Estimated by a model fitted to DFT

[surrogate r²SCAN+rVV10] LaTe(100) [Fm3̄m]/NiSb(0001) [P6₃/mmc] junction: work of separation = 2.1 J/m^2
[surrogate r²SCAN+rVV10] TmMg(100) [Pm3̄m]/MnS(100) [Fm3̄m] junction (remark: this method failed a lab check: work of separation): work of separation = 2 J/m^2